Machine-learning estimates, not calculations

* zinc-blende InP [No. 216], P-site vacancy next to a F dopant on a P site (V(P)–F(P)): surrogate HSE06 (remark: shallow levels aren't counted) transition level above valence band (0/-1) 1.23 eV
* β-Si3N4 [P63/m], In on Si's site next to interstitial K: estimated HSE06 (remark: shallow levels aren't counted) transition level above valence band (0/-2) 5.14 eV
* cubic Y₂O₃, Si dopant on an Y site next to a Nb dopant on an Y site (Si(Y)–Nb(Y)): ML-estimated HSE06 (remark: shallow levels aren't counted) transition level above valence band (+2/+1) 3.95 eV
* monoclinic HfO₂ [No. 14], Hf-site vacancy next to a Be dopant on a Hf site (V(Hf)–Be(Hf)): estimated HSE06 (remark: shallow levels aren't counted) transition level above valence band (-4/-5) 2.81 eV
* tetragonal SrTiO₃, Sc dopant on a Sr site next to a Ba dopant on a Ti site (Sc(Sr)–Ba(Ti)): estimated HSE06 (remark: shallow levels aren't counted) transition level above valence band (+1/-1) 1.39 eV
* alpha-quartz SiO₂, N interstitial next to a H interstitial (Nᵢ–Hᵢ): ML-HSE06 (remark: shallow levels aren't counted) transition level above valence band (+2/+1) 0.59 eV
* B4 ZnO, Cr interstitial next to a C interstitial (Crᵢ–Cᵢ): ML-predicted HSE06 (remark: shallow levels aren't counted) transition level above valence band (+2/+1) 1.5 eV
* beta-Ga₂O₃, Zr dopant on a Ga site next to a W dopant on a Ga site (Zr(Ga)–W(Ga)): ML-estimated HSE06 (remark: shallow levels aren't counted) transition level above valence band (+3/+2) 2.04 eV
* HfZrO₄ [No. 7], Si dopant on a Hf site next to a Ba dopant on a Zr site (Si(Hf)–Ba(Zr)), an ordered alloy: surrogate HSE06 (remark: shallow levels aren't counted) transition level above valence band (0/-2) 1.85 eV
* wurtzite GaN, Ti dopant on a Ga site next to a Sc dopant on a Ga site (Ti(Ga)–Sc(Ga)): ML-estimated HSE06 (remark: shallow levels aren't counted) transition level above valence band (+1/0) 2.85 eV
* Cu₂O [No. 224], Mo dopant on a Cu site next to a Cd dopant on a Cu site (Mo(Cu)–Cd(Cu)): ML-predicted HSE06 (remark: shallow levels aren't counted) transition level above valence band (+2/+1) 0.94 eV
* zinc-blende ZnS, Y dopant on a Zn site next to a Nb dopant on a Zn site (Y(Zn)–Nb(Zn)): ML-HSE06 (remark: shallow levels aren't counted) transition level above valence band (+2/+1) 2.1 eV